# ML estimates for possibly hypothetical materials (not first-principles results)

With ML-r2SCAN and r2SCAN+rVV10, we obtain for triclinic BaSb₂O₂F₈ (#2) a linear birefringence of 0.050.
With ML-HSE06, we obtain for trigonal TlCuGeF₆ (#156) a linear birefringence of 0.037.
With ML-r2SCAN+U and HSE06, we obtain for tetragonal Mg₂YFe₃O₈ (#123) a linear birefringence of 0.033.
With ML-HSE06, we obtain for tetragonal Ca₂Mn₆SiO₁₆ (#84) a linear birefringence of 0.369.
Calculations on trigonal Sr₂IrPdF₁₂ (#143) with ML-r2SCAN and HSE06 yield a linear birefringence of 0.056.
Calculations on Mn2GeSeS2 (Cmc21) with ML-HSE06 yield a linear birefringence of 0.234.
With ML-HSE06, we obtain for cubic Ni₆PdO₈ (#225) a linear birefringence of 0.006.
With ML-r2SCAN and r2SCAN+rVV10, we obtain for triclinic Ra₂NaCa₅BiAs₄ (#2) a linear birefringence of 0.089.
Calculations on orthorhombic PoO₂ (polonium(IV) oxide) (#61) with ML-r2SCAN and r2SCAN+rVV10 yield a linear birefringence of 0.255.
Calculations on triclinic Sr₁₂Te₃Se₈S (#1) with ML-r2SCAN and r2SCAN+rVV10 yield a linear birefringence of 0.004.
With ML-r2SCAN, we obtain for HoMoBO6 (P21) a linear birefringence of 0.053.
Calculations on HoCoO3 (Pnma) with ML-HSE06 yield a linear birefringence of 0.043.